# Machine-learning estimates for materials that may not exist (not calculations)

Q: What does ML-r2SCAN+rVV10 give for a TiSi$_2$(111) (Fddd)/tetragonal Hf$_2$Si(101) junction?
A: The contact potential difference Φ(TiSi$_2$) − Φ(Hf$_2$Si) is 1.20 eV.